ML estimates for known or invented materials (not simulated directly)

With ML-r2SCAN shifted to the HSE06 gap, we obtain for YBi2ScO6 (R3) a RI at 589 nm (polarization ⊥ c) of 2.33. With ML-r2SCAN shifted to the HSE06 gap, we obtain for In$_2$CaGeO$_6$ (R3, #146) a RI at 589 nm (polarization ⊥ c) of 2.00. With ML-r2SCAN shifted to the HSE06 gap, we obtain for IrPdLaO$_6$ (P-31c, #163) a RI at 589 nm (polarization ⊥ c) of 2.68. With ML-r2SCAN+rVV10 shifted to the HSE06 gap, we obtain for Na$_2$N$_2$H$_{18}$B$_{12}$ (P-3m1, #164) a RI at 589 nm (polarization ⊥ c) of 1.70. Calculations on Cs$_4$PoTe (P4/mmm, #123) with ML-r2SCAN+rVV10 shifted to the HSE06 gap yield a RI at 589 nm (polarization ⊥ c) of 2.11. With ML-r2SCAN shifted to the HSE06 gap, we obtain for Ga$_2$NdO$_4$Cl (P4/mmm, #123) a RI at 589 nm (polarization ⊥ c) of 1.93. With ML-r2SCAN shifted to the HSE06 gap, we obtain for Pa$_2$MgO$_6$ (P4$_2$/mnm, #136) a RI at 589 nm (polarization ⊥ c) of 2.04. Calculations on Fr$_5$HBr$_4$ (I4/mmm, #139) with ML-r2SCAN+rVV10 shifted to the HSE06 gap yield a RI at 589 nm (polarization ⊥ c) of 1.70. With ML-r2SCAN+rVV10 shifted to the HSE06 gap, we obtain for KCdInBr6 (P312) a RI at 589 nm (polarization ⊥ c) of 1.90. With ML-r2SCAN+rVV10 shifted to the HSE06 gap, we obtain for Rb$_3$SbSe$_2$ (R-3c, #167) a RI at 589 nm (polarization ⊥ c) of 2.24. With ML-r2SCAN shifted to the HSE06 gap, we obtain for Pd$_2$Gd$_2$O$_5$ (P4$_2$/m, #84) a RI at 589 nm (polarization ⊥ c) of 2.54. With ML-r2SCAN shifted to the HSE06 gap + SOC, we obtain for YCsTe$_2$ (R-3m, #166) a RI at 589 nm (polarization ⊥ c) of 2.84. With ML-r2SCAN+rVV10 shifted to the HSE06 gap, we obtain for YRbTe$_2$ (R-3m, #166) a RI at 589 nm (polarization ⊥ c) of 2.77. Calculations on Na2TlAlTe4 (I-4) with ML-r2SCAN+rVV10 shifted to the HSE06 gap yield a RI at 589 nm (polarization ⊥ c) of 3.19. Calculations on ZrSrGe$_3$O$_9$ (P-6c2, #188) with ML-r2SCAN shifted to the HSE06 gap yield a RI at 589 nm (polarization ⊥ c) of 1.73. Calculations on TlGdMo2O8 (P-3m1) with ML-r2SCAN shifted to the HSE06 gap yield a RI at 589 nm (polarization ⊥ c) of 1.93.